Learned estimates of DFT results for known or invented materials (not first-principles results).

| Crystal | Space group | Method | K0 [GPa] |
|---|---|---|---|
| tau-Co21Al2B6 | - | ML-DFT-r2SCAN | 224 |
| Ba3CaMg2Zn4 | Pm | ML-DFT-r2SCAN | 23.0 |
| C7H10F6O3 | P2_1, monoclinic | ML-r2SCAN+rVV10 | 12.9 |
| LiRh2Cu3 | Cmmm, orthorhombic | ML-r2SCAN+rVV10 | 162 |
| Cu3ZnAlSnO6 | C2, monoclinic | ML-DFT-r2SCAN | 155 |
| Zr2SeS | P42/n | ML-r2SCAN+rVV10 | 119 |
| Mo3Sb4AsTe2 | P-1 | ML-r2SCAN+rVV10 | 108 |
| Ba8Y4TaV3O24 | P1, triclinic | ML-DFT-r2SCAN | 127 |